Estimates, from a fitted model

For each compound: ML-estimated bulk modulus B [gigapascals]; ML-estimated total thermal conductivity [W/(m K)]; ML-estimated Debye temperature [K]
Mn<sub>3</sub>S [I-4]: 98 3.40 380
Cs(PdSb<sub>3</sub>)<sub>4</sub>: 64 6.1 194
Mn<sub>0.5</sub>Co<sub>0.5</sub>O<sub>2</sub>H<sub>2</sub>: 51 2.66 422
CsGaGeO4: 44.9 2.59 290
TbBr2.4Cl0.6: 23.7 0.77 154
NaBe<sub>2</sub>Ni<sub>2</sub>: 73 43.2 420
Mg(ClO<sub>3</sub>)<sub>2</sub>: 21.3 2.50 315
Rb<sub>2</sub>Mg<sub>5</sub>Sn<sub>3</sub>: 27.8 2.08 234
Bi<sub>0.85</sub>Nd<sub>0.15</sub>O<sub>2</sub>: 93 1.58 282
BaK<sub>2</sub>Ge<sub>2</sub>Cd<sub>2</sub>: 25.9 0.91 181
Ga<sub>2</sub>MoO<sub>6</sub>: 179 6.2 568
Cu<sub>4</sub>Ge<sub>2</sub>O<sub>7</sub>(OH)<sub>2</sub>: 72 3.93 380
TlTe2: 23.9 0.69 128
SrTbSi<sub>2</sub>: 64 13.1 346
Os<sub>0.9</sub>Ru<sub>0.1</sub>: 399 90 474
ReTe<sub>2</sub> (rhenium ditelluride): 42.6 5.5 173
Eu<sub>2</sub>HfO<sub>5</sub>: 140 4.28 363
Ni(BH<sub>4</sub>)<sub>2</sub>: 19.3 4.43 360
K1.24Na0.76MgC2O6: 56 2.19 467
Rb<sub>4</sub>Hf<sub>5</sub>S<sub>12</sub>: 43.6 1.65 229
Mn<sub>0.99</sub>Ir<sub>0.01</sub>PbO<sub>3</sub>: 87 2.10 319
Nd<sub>2</sub>SbP<sub>7</sub>O<sub>22</sub>: 59 1.78 407
Sr<sub>3</sub>W<sub>2</sub>O<sub>9</sub>: 96 1.83 351
Mn2N: 144 10.5 493